Properties predicted by machine learning for known or invented materials (not simulated directly)

## amorphous Hf71Ge29 oxide
ML-r2SCAN+rVV10 results
remark: a learned potential made the glass
ΔEf: -3.1 eV atom⁻¹

## BiTaO4 (space group Pnna), Hf on Ta's site
ML-r2SCAN with HSE06 band edges results
remark: further charges may be stable
acceptor ionization energy (0/-): 0.7 eV

## cubic BaO(100)/kesterite Cu2ZnGeTe4(001) stack
ML-r2SCAN+rVV10 results
remark: this method failed a lab check
W_sep: 1.0 J/m2

## NaCo2ThN2 (space group P-4m2)
ML-r2SCAN results
bulk modulus B: 117 GPa

## carbon (space group P63/mmc, No. 194), dilute Ni dopant
ML-r2SCAN+rVV10 results
solution enthalpy referenced to the pure solute element: 5.5 eV

## ordered Cd0.5Zn0.5O (space group Pna21, No. 33), hydrogen interstitial (H_i)
ML-r2SCAN with HSE06 band edges results
remark: further charges may be stable
charge-state transition level (+/0) referenced to the VBM: 1.6 eV

## Be3(AsO4)2 (space group C2/c, No. 15)
ML-r2SCAN results
E_form: -2.1 eV atom⁻¹

## amorphous 51TiO2-49SiO2 (mol%)
ML-r2SCAN results
remark: a learned potential made the glass
estimated gap with tail states: 3.1 eV